Machine-learning estimates, not calculations

{"formula": "TiSi2(001) (Fddd) on a TaB(001) (Cmcm) substrate", "xc": "ML-predicted r²SCAN+rVV10", "ideal work of separation [J m⁻²]": 4.57}
{"formula": "VN(100) (Fm-3m) on a LaBi(100) (Fm-3m) substrate", "xc": "ML-predicted r²SCAN+rVV10", "ideal work of separation [J m⁻²]": 1.09}